Values estimated by a neural network for real and hypothetical materials

the monoclinic MoO2 (10-1)/Mg2Sn (110) interface was studied in ML-r2SCAN+rVV10 with HSE06 band edges (remark: this method failed a lab check), where its electron Schottky barrier equals 0.24 eV.
Within ML-r2SCAN+rVV10 with HSE06 band edges, the FeNi (001)/FeP2 (010) interface (remark: this method failed a lab check) is found to have an electron Schottky barrier of 0.33 eV.